| Compound | Symmetry | Case | Functional | Remark | Result |
|---|---|---|---|---|---|
| Sc3NpZr2Si5N4 | P1 | - | ML-r²SCAN | - | specific isochoric heat capacity c_v at T = 298 K 0.414 J/(g K) |
| AgPt9Ta2 | P4/mmm | - | ML-r²SCAN | - | SOC-corrected cohesive energy 5.92 eV per atom |
| Cu2SiS3 | Cc | magnesium substitutional on copper (MgCu) | ML-DD-RSH-CAM | further charges may be stable | transition level ε(+/0) measured down from the CBM 0.37 eV |
| Pr4GeGa3 | Ibam | - | ML-r²SCAN | - | stiffness matrix element C33 105 GPa |
| V4Nb2O9 | P-3c1 | at 300 K | ML-r2SCAN+U | - | lattice thermal conductivity (k_L) 12.9 W/(m·K) |
| amorphous Fe37B20Zr43 alloy | - | - | ML-r²SCAN | a learned potential made the glass | mean coordination number ⟨r⟩ 11.6 |
| Sc4Au3NdO12 | Im-3 | - | ML-r²SCAN | - | energy offset between the first and second valence bands 0.001 eV |
| SnAl4O7 | Pmn21 | at 300 K | ML-r²SCAN | - | thermal diffusivity of the lattice 4.2 mm²/s |
| Sb4HfN2As | R-3m | - | ML-r²SCAN | - | lowest unscreened intraband plasma energy over electric-field directions 1.54 eV |
| LiCa12Si4O26S2F | R-3m | at 300 K | ML-r²SCAN | - | lattice thermal conductivity (k_L) 1.92 W/(m·K) |
| ScPt2In3 | Pmc21 | - | ML-r²SCAN | - | DOS at E_F 0.382 per eV per atom |
| DyFeCoAs2Pt3 | P6/mmm | - | ML-r²SCAN | - | first (lowest) plasmon energy 17.6 eV |
| BiCu(SO4)(OH)3 | Pnma | - | ML-r2SCAN shifted to the HSE06 gap | - | absorption threshold for vertical transitions at α = 10 μm⁻¹ 5.08 eV |
| PdNiCu4Zn6 | P63/mmc | - | ML-r²SCAN | - | reflectance at 633 nm 72.7 % |
| Ga2Fe8Si | C2/m | - | ML-r²SCAN | - | mean sound velocity v_m 3.04 km s⁻¹ |
| Ga4CaRaO8 | Imm2 | - | ML-r2SCAN shifted to the HSE06 gap | - | Δn(λ → ∞) 0.0243 |
| double perovskite IrCaBa2O6 | - | - | ML-r2SCAN shifted to the HSE06 gap | - | long-wavelength index of refraction 2.35 |
| PdLa2CaO5 | P4/mbm | - | ML-r2SCAN shifted to the HSE06 gap | - | predicted onset energy in excess of the band gap E_g 0.130 eV |
| Hg(N2H5)2(SO4)2 | P-1 | - | ML-r2SCAN+rVV10 | - | hole DOS effective mass 7.5 mₑ |
| Cu2La2Ba | P4/mbm | - | ML-r²SCAN | - | imaginary part of the dielectric constant at a wavelength of 633 nm 13.5 |
| In0.3125Al0.4375Ga0.25N/Mg0.125Cd0.0625Zn0.8125O heterojunction grown on ZnO(10−10) | - | - | ML-HSE06+SOC | - | predicted bandgap of In0.3125Al0.4375Ga0.25N 2.73 eV |
| WFr2Br6 | Fm-3m | - | ML-r2SCAN+U+rVV10 and HSE06 | - | frequency of the strongest IR mode 200 1/cm |
| Pb2SnCo3Cs2Se4O20 | P-1 | - | ML-r2SCAN+U | - | predicted minimum direct band gap 3.12 eV |
| MgHf2Mo | P4/mmm | - | ML-r²SCAN | - | RMS Fermi velocity 4.14 ×10⁵ m/s |